Cd2CrMn5O15W2 (P2_1, No. 4) / ML-r2SCAN+U shifted to the HSE06 gap / onset of direct absorption at 1 per μm 2.8 eV
SrGe(AsO4)2 (C2/m) / ML-r2SCAN shifted to the HSE06 gap / onset of direct absorption at 1 per μm 5.6 eV
C44H22F4N4 (P-1, No. 2) / ML-r2SCAN+rVV10 shifted to the HSE06 gap / onset of direct absorption at 1 per μm 1.5 eV
Bi2GaK2Li (Ibam, No. 72) / ML-r2SCAN shifted to the HSE06 gap+SOC / onset of direct absorption at 1 per μm 0.6 eV
CrP2Se7Tl (C2, No. 5) / ML-r2SCAN shifted to the HSE06 gap / onset of direct absorption at 1 per μm 2.2 eV
C13Ca8I3NO (P-1) / ML-r2SCAN+rVV10 shifted to the HSE06 gap / onset of direct absorption at 1 per μm 2.6 eV
CeH7Mg2 (P4_12_12, No. 92) / ML-r2SCAN shifted to the HSE06 gap / onset of direct absorption at 1 per μm 3.0 eV
BaO9P2SrV (P2_1/c, No. 14) / ML-r2SCAN shifted to the HSE06 gap / onset of direct absorption at 1 per μm 4.1 eV
Bi2AlS2BrCl4 (P-1) / ML-r2SCAN shifted to the HSE06 gap+SOC / onset of direct absorption at 1 per μm 2.1 eV
Cd2MgSnF8 (P2/m) / ML-r2SCAN shifted to the HSE06 gap / onset of direct absorption at 1 per μm 4.4 eV
Mg2MnMoO6 (C2/m, No. 12) / ML-r2SCAN+U shifted to the HSE06 gap / onset of direct absorption at 1 per μm 1.7 eV
AgBaCuS2 (Pmmn, No. 59) / ML-r2SCAN shifted to the HSE06 gap / onset of direct absorption at 1 per μm 2.4 eV
AlLiS4Si (I-4, No. 82) / ML-r2SCAN+rVV10 shifted to the HSE06 gap / onset of direct absorption at 1 per μm 4.9 eV
CuK3Se2 (R-3c, No. 167) / ML-r2SCAN+rVV10 shifted to the HSE06 gap / onset of direct absorption at 1 per μm 3.7 eV
V11Ti5O24 (P1) / ML-r2SCAN+U shifted to the HSE06 gap / onset of direct absorption at 1 per μm 1.5 eV
F6Rb2RhTl (Fm-3m, No. 225) / ML-r2SCAN shifted to the HSE06 gap / onset of direct absorption at 1 per μm 4.4 eV
C13H15Cl2NO (P2_1, No. 4) / ML-r2SCAN shifted to the HSE06 gap / onset of direct absorption at 1 per μm 4.9 eV
F6LiMnRh (P4_2nm, No. 102) / ML-r2SCAN+U shifted to the HSE06 gap / onset of direct absorption at 1 per μm 3.5 eV
C15H13ClN2O3 (P-1) / ML-r2SCAN+rVV10 shifted to the HSE06 gap / onset of direct absorption at 1 per μm 3.3 eV
LiCoRhF6 (P-31c) / ML-r2SCAN+U shifted to the HSE06 gap / onset of direct absorption at 1 per μm 4.1 eV
BeHg3S4 (P-43m, No. 215) / ML-r2SCAN+rVV10 shifted to the HSE06 gap / onset of direct absorption at 1 per μm 1.4 eV
Ra4S12Sr2Zr3 (P2_12_12, No. 18) / ML-r2SCAN+rVV10 shifted to the HSE06 gap / onset of direct absorption at 1 per μm 2.2 eV
LiNdSe2 (R-3m, No. 166) / ML-r2SCAN+rVV10 shifted to the HSE06 gap / onset of direct absorption at 1 per μm 3.2 eV
BaF12Ti2 (I-43m, No. 217) / ML-r2SCAN+rVV10 shifted to the HSE06 gap / onset of direct absorption at 1 per μm 5.7 eV